Formula & Symmetry & System & Method & γ_surf [J/m2] \\
\hline
(11-20) Sc4PdAgAl2 surface & R-3m & - & ML-r2SCAN meta-GGA & 1.34 \\
(001) Ba2Mg3Ge2N6 surface & C2/c & - & ML-r2SCAN meta-GGA & 1.04 \\
Sc2HfPt3SnSb2 & P-4m2 & (101) surface & ML-r²SCAN+rVV10 & 1.77 \\
(031) NiIn4C2 surface & P21 & - & ML-r²SCAN+D4 & 0.72 \\
Y3IrPdAgIn3 & P-6 & (10-10) surface & ML-r2SCAN meta-GGA & 1.26 \\
K3BiO3 & I-43m & (100) surface & ML-r²SCAN+rVV10 & 0.43 \\
V7Cu & I4/mmm & (001) surface & ML-r2SCAN meta-GGA & 2.40 \\
(100) Pt3Al surface & I4/mmm & - & ML-r2SCAN meta-GGA & 1.94 \\
GeAlTe2 & P213 & (100) surface & ML-r2SCAN meta-GGA & 0.13 \\
(112) Fe4NiAl5 surface & Pmmm & - & ML-r2SCAN meta-GGA & 1.89 \\
(131) Y2(CN2)3 surface & C2/m & - & ML-r²SCAN+rVV10 & 0.73 \\
(001) Hf8Ru3N4 surface & C2/m & - & ML-r2SCAN meta-GGA & 1.96 \\